According to ML-r2SCAN+rVV10, the rhombohedral Y$_2$C (0001)/trigonal BaMg$_2$Sb$_2$ (10$\bar{1}$1) interface (remark: this method failed a lab check) has a work of separation of 1.08 J/m². According to ML-r2SCAN+rVV10, C2/c SrSiO3(10-1) on Imm2 Cu2SnTe3(010) (remark: this method failed a lab check) has a work of separation of 0.47 J/m². At the ML-r2SCAN+rVV10 level, Fm-3m NbN(100) on P4/nmm WO3(001) (remark: this method failed a lab check) shows a work of separation of 1.66 J/m². According to ML-r2SCAN+rVV10, the zinc-blende BeTe (110)/Sr$_3$Nb$_6$O$_{11}$ (01$\bar{1}$2) [P$\bar{3}$m1] interface (remark: this method failed a lab check) has a work of separation of 1.04 J/m².